Predictions of a model fitted to DFT for materials that may not exist (not first-principles results):

[ML-r2SCAN] NdAlTeO6 in P-31c: in-plane (ab) electron effective mass = 0.6 m0
[ML-r2SCAN+rVV10 and r2SCAN] LiAuF4 (lithium tetrafluoroaurate) in Cmc21, no. 36: average LO phonon energy = 52 meV